Estimated by a model fitted to DFT

According to surrogate HSE06, S on O's site next to a vacancy of O in monoclinic ZrO2 (P21/c) (remark: shallow levels aren't counted) has a location of ε(+1/0) above the valence band edge of 4.34 eV.
According to ML-predicted HSE06, one Mg atom in place of a host B atom and Sn at a site normally held by B side by side in h-BN (P63/mmc) has a binding energy for Mg_B(-1) + Sn_B(-1) → Mg_B–Sn_B(-2) of 0.03 eV.
According to ML-HSE06, Br migration by the vacancy mechanism in C (Fd-3m) (diamond-cubic, on C's site, paired with a vacancy of C, charge +1) has a migration barrier of 9.05 eV.
According to surrogate HSE06, the F interstitial and Sn on the Si sublattice on neighbouring sites in zircon (ZrSiO4) has a fixed-charge binding energy (q = 0) of 0.48 eV.
At the ML-estimated HSE06 level, beryllium in place of one carbon atom next to gallium in place of one silicon atom in 4H-SiC (remark: shallow levels aren't counted) shows a transition level above valence band (0/-1) of 0.97 eV.
At the ML-estimated HSE06 level, Br replacing an O atom paired with a P atom occupying an O site in monoclinic HfO2 (remark: shallow levels aren't counted) shows a transition level for +8/+6 relative to the VBM of 0.91 eV.
At the ML-predicted HSE06 level, Ge at a site normally held by Ga and the O-on-P substitution side by side in zinc-blende GaP (F-43m) shows a defect-pair binding energy for Ge_Ga(+1) + O_P(-1) + 2 e⁻ → Ge_Ga–O_P(-2) of 1.29 eV.
According to ML-estimated HSE06, the first-neighbour pair formed by Mo occupying one Ga site and substitutional Li on the Ga site in β-Ga2O3 (C2/m) has a binding energy (attraction positive) for Li_Ga(-2) + Mo_Ga(+2) → Li_Ga–Mo_Ga(0) of 1.9 eV.
At the ML-HSE06 level, Mn migration by the interstitial mechanism in Si (Fd-3m) (diamond-cubic, charge +2) shows an activation energy for migration of 0.73 eV.
According to estimated HSE06, the N_O-K_i pair in MgO (Fm-3m) (remark: shallow levels aren't counted) has a ε(+4/+2) − E_V of 0.07 eV.
At the ML-predicted r2SCAN level, Ge migration by the interstitial mechanism in AlN (P63mc) (wurtzite, charge +2) shows a diffusion barrier of 1.13 eV.
According to ML-HSE06, tungsten on the silicon site next to a Na_i interstitial in orthorhombic Si2N2O has an energy lowering upon pairing, W_Si(0) + Na_i(+1) → W_Si–Na_i(+1) of 0.42 eV.
At the ML-HSE06 level, the I_O substitutional defect next to Fe occupying one Al site in α-Al2O3 (R-3c) shows a binding energy (positive if they attract) (Fe_Al(-1) + I_O(+1) → Fe_Al–I_O(0)) of 1.21 eV.
At the ML-predicted HSE06 level, Si substituting for Ti paired with the O vacancy in rutile TiO2 (remark: shallow levels aren't counted) shows a +2/+1 level relative to the VBM of 3.29 eV.
According to ML-predicted HSE06, the Mn_i-Ni_i pair in bixbyite In2O3 (remark: shallow levels aren't counted) has a transition level above valence band (+4/+3) of 1.22 eV.
According to ML-estimated HSE06, a Hf atom occupying a Ga site next to a Sc atom occupying a Ga site in wurtzite GaN has a neutral complex dissociation energy of 0.1 eV.